The (001) surface of NaNi3H6 (C2/m) was studied in ML-r2SCAN, where its surface energy per unit area equals 0.4 J/m2. The (100) surface of CoPtSe4 (C2/m, #12) was studied in ML-r2SCAN+rVV10, where its surface energy per unit area equals 0.4 J/m2.